Task: estimate the ML-DFT (r2SCAN) result for BiGe3O8 (Immm, orthorhombic).
Answer: formation energy -1.53 eV atom⁻¹

Q: What does ML-DFT (r2SCAN) give for Lu3Bi2Se (P-3m1, trigonal)?
A: The formation energy is -1.17 eV atom⁻¹.

Task: estimate the ML-DFT (r2SCAN) result for V3Pt2N (P4132, cubic).
Answer: formation energy -0.83 eV atom⁻¹

Q: What does ML-DFT (r2SCAN) give for La12In29Si13 (R-3m, rhombohedral)?
A: The formation energy is -0.46 eV atom⁻¹.